- orthorhombic yttrium fluoroselenide in Pnma: ML-r²SCAN static dielectric constant 12.9
- monoclinic LiScAs$_{2}$O$_{7}$ in P2$_{1}$/c: ML-r²SCAN mean electron effective mass 0.62 m_e